Surrogate-model predictions

[ML-predicted HSE] Ge-I, copper in an interstitial position complexed with vanadium on a lattice site: E_b (positive if bound) for p-type limit, E_F = E_v = 0.04 eV
[estimated HSE] alpha-Al₂O₃ (R-3c, No. 167), scandium at the aluminum position complexed with phosphorus at the aluminum position: E_b (positive if bound) for neutral pair from neutral constituents = 0.56 eV
[ML-estimated HSE] wurtzite AlN (P63mc), Sc on Al's site next to Sn on Al's site: E_b (positive if bound) for (Sc_Al-Sn_Al)⁺¹ formed from Sc_Al⁰ + Sn_Al⁺¹ = -0.02 eV
[surrogate HSE] HfO2 (Pca21), As on Hf's site next to Cu on Hf's site: E_b (positive if bound) for (As_Hf-Cu_Hf)⁻⁴ formed from As_Hf⁻¹ + Cu_Hf⁻³ = 0.11 eV
[ML-predicted HSE] 2H-MoS₂ (P6₃/mmc, No. 194), chlorine in an interstitial position complexed with the molybdenum vacancy: E_b (positive if bound) for (V_Mo-Clᵢ)⁻¹ formed from V_Mo⁻² + Clᵢ⁺¹ = 2.49 eV
[ML-HSE] bixbyite In₂O₃ (Ia-3, No. 206), yttrium at the indium position complexed with iodine at the oxygen position: E_b (positive if bound) for neutral pair from neutral constituents = 0.03 eV
[ML-HSE] 4H-SiC (P6₃mc, No. 186), tungsten at the silicon position complexed with scandium at the silicon position: E_b (positive if bound) for E_F = E_v + E_g/2 = 0.8 eV
[estimated HSE] rhombohedral LaAlO₃ (R-3c, No. 167), tin at the lanthanum position complexed with sulfur at the oxygen position: E_b (positive if bound) for (S_O-Sn_La)⁻¹ formed from S_O⁰ + Sn_La⁻¹ = 0.6 eV